BiOI monolayer/NbS$_{2}$ | ML-r2SCAN+rVV10 | unrelaxed work of separation 0.25 J/m²
monolayer MoSSe (S side down) on VTe2 | ML-r2SCAN+rVV10 | unrelaxed work of separation 0.30 J/m²
α-In$_{2}$Se$_{3}$ monolayer (tetrahedral In down)/NiTe$_{2}$ | ML-r2SCAN+rVV10 | unrelaxed work of separation 0.27 J/m²
monolayer SnSe on ZrN(100) | ML-r2SCAN+rVV10 | unrelaxed work of separation 1.34 J/m²
HfSe$_{2}$ monolayer/Pt(100) | ML-r2SCAN+rVV10 | unrelaxed work of separation 1.46 J/m²
ZrNCl monolayer/Zn(0001) | ML-r2SCAN+rVV10 | unrelaxed work of separation 0.31 J/m²
PtSe$_{2}$ monolayer/Re(0001) | ML-r2SCAN+rVV10 | unrelaxed work of separation 1.74 J/m²
monolayer BiOCl on In(001) | ML-r2SCAN+rVV10 | unrelaxed work of separation 0.27 J/m²
BiOBr monolayer/Cu$_{3}$Au(111) | ML-r2SCAN+rVV10 | unrelaxed work of separation 0.41 J/m²
TiS$_{3}$ monolayer/Ni(100) | ML-r2SCAN+rVV10 | unrelaxed work of separation 3.44 J/m²
MoSe$_{2}$ monolayer/Mo(111) | ML-r2SCAN+rVV10 | unrelaxed work of separation 1.67 J/m²
HfSe$_{2}$ monolayer/Nb$_{2}$CS$_{2}$ | ML-r2SCAN+rVV10 | unrelaxed work of separation 0.28 J/m²